Surrogate-model predictions

Crystal	Functional	Remark	Result
Fd-3m Ge(100) on P4/nmm Ba2OTe(001)	surrogate r2SCAN+rVV10	-	separation work 0.54 J m-2
P3112 V6C5(0001) on Fd-3m TiW(111) [bcc (111)]	surrogate r2SCAN+rVV10	-	separation work 5.07 J m-2
Cr3Si (111)/TiSi (001) interface	surrogate r2SCAN+rVV10	-	separation work 4.48 J m-2
Ni5Ge3 (110)/BiCuS2 (001) interface	surrogate r2SCAN+rVV10	this method failed a lab check: work of separation	separation work 1.43 J m-2
V3B4 (001)/Bi (0001) interface	surrogate r2SCAN+rVV10	-	separation work 1.97 J m-2
Pbam Pb3O4(100) on Pnma Sr3GeO(001)	surrogate r2SCAN+rVV10	-	separation work 1.72 J m-2
LiZn (111)/tetragonal GeO2 (100) interface	surrogate r2SCAN+rVV10	this method failed a lab check: work of separation	separation work 1.17 J m-2
V3Ge (110)/LuIr2 (110) interface	surrogate r2SCAN+rVV10	-	separation work 5.74 J m-2
Fm-3m Ca(100) on Pnma CaZrO3(001)	surrogate r2SCAN+rVV10	this method failed a lab check: work of separation	separation work 1.04 J m-2
Fe3Al (100)/LaMg (100) interface	surrogate r2SCAN+rVV10	-	separation work 2.5 J m-2
Ir (100)/MgF2 (101) interface	surrogate r2SCAN+rVV10	this method failed a lab check: work of separation	separation work 0.7 J m-2
SrHfO3 (001)/Ba2MgWO6 (110) interface	surrogate r2SCAN+rVV10	-	separation work 1.36 J m-2
ScSb (100)/VN (100) interface	surrogate r2SCAN+rVV10	-	separation work 1.19 J m-2
Nb4O5 (100)/PdAs2 (110) interface	surrogate r2SCAN+rVV10	-	separation work 2.73 J m-2
Fd-3m YNi2(111) on Pm-3m TmTl(111)	surrogate r2SCAN+rVV10	-	separation work 3.1 J m-2
V (110)/GaAsO4 (01-12) interface	surrogate r2SCAN+rVV10	this method failed a lab check: work of separation	separation work 3.98 J m-2
Mg (10-10)/CoSi (110) interface	surrogate r2SCAN+rVV10	-	separation work 2 J m-2
ε-GaSe (0001)/Ag2O3 (010) interface	surrogate r2SCAN+rVV10	-	separation work 0.59 J m-2
Ni3Sn4 (20-1)/NbIr (110) interface	surrogate r2SCAN+rVV10	-	separation work 3.55 J m-2
BP (100)/Si (111) interface	surrogate r2SCAN+rVV10	-	separation work 2.8 J m-2
Sr2NBr (10-11)/Mg2SiO4 (100) interface	surrogate r2SCAN+rVV10	-	separation work 0.9 J m-2
Fd-3m ZrW2(110) on Im-3m Fe(110)	surrogate r2SCAN+rVV10	-	separation work 4.5 J m-2
TiN (100)/tetragonal YSi2 (001) interface	surrogate r2SCAN+rVV10	-	separation work 1.26 J m-2
Bi (0001) on top of Ta2C (0001) (anti-CdI2 type)	surrogate r2SCAN+rVV10	this method has passed no lab check, and failed one on pairs that react	ideal work of separation (W_sep) 1.96 J m-2